Properties predicted by machine learning for real and hypothetical materials (not calculations).

When monolayer BiOCl on NbN(100) is calculated with ML-r²SCAN+rVV10 with HSE06 band edges (remark: this method failed a lab check), the Schottky barrier height for electrons is -0.64 eV. We ran ML-hybrid DFT (HSE06) on C12H7BF5N [P-1] and found that its predicted band gap Eg is 2.64 eV. We ran ML-DFT (r2SCAN) on a (001) slab of Hf4N5Y [I4/m] and found that its electron work function is 1.87 eV. When CuPd2Se4Zn [P42/mmc] is calculated with ML-DFT (r2SCAN), the enthalpy of formation is -0.40 eV atom⁻¹.